Machine-learning estimates for real and hypothetical materials (not calculations):

Calculations on hexagonal calcium iodide (CaI2) (P63mc) with ML-r2SCAN and r2SCAN+rVV10 yield a birefringence of 0.075.
Calculations on Cs2Pu4VCu3S10 (P21212) with ML-DFT (r2SCAN) yield a birefringence of 0.435.
With ML-r2SCAN and HSE06, we obtain for tetragonal barium gadolinium tantalate a birefringence of 0.008.
With ML-PBEsol+U, we obtain for LaVO3 (P21/c) a birefringence of 0.105.
With ML-hybrid DFT (HSE06), we obtain for monoclinic RbNaV2O6 (C2/c) a birefringence of 0.170.
Calculations on triclinic Mo7O13 (P-1) with ML-HSE06, on the structure from r2SCAN+U, of the electrons alone, at long wavelengths yield a birefringence of 0.352.
With ML-r2SCAN+U+rVV10 and HSE06, we obtain for triclinic MnBiF3 (P-1) a birefringence of 0.325.
With ML-r2SCAN and r2SCAN+rVV10, we obtain for monoclinic Ag2In2SiSe6 (Cc) a birefringence of 0.056.
Calculations on triclinic Mg4InBiO8 (P1) with ML-hybrid DFT (HSE06) yield a birefringence of 0.052.
With ML-hybrid DFT (HSE06), we obtain for orthorhombic cesium tetragermanate (Cs2Ge4O9) (P212121) a birefringence of 0.013.
With ML-hybrid DFT (HSE06), we obtain for monoclinic GdLa3O6 (C2) a birefringence of 0.003.
Calculations on tetragonal C10H6CuN4EuS4 (P42/mmc) with ML-r2SCAN+U+rVV10 and HSE06 yield a birefringence of 0.247.
Calculations on BaAg2SnTe3S (P1) with ML-hybrid DFT (HSE06) yield a birefringence of 0.319.
With ML-hybrid DFT (HSE06), we obtain for Li6SeO6 (P-1) a birefringence of 0.033.
Calculations on monoclinic Ca2Mg10UTe3O24 (P21/c) with ML-DFT (r2SCAN) yield a birefringence of 0.037.
Calculations on orthorhombic CoSiGeO5 (Pnnm) with ML-HSE06, on the structure from r2SCAN+U, of the electrons alone, at long wavelengths yield a birefringence of 0.032.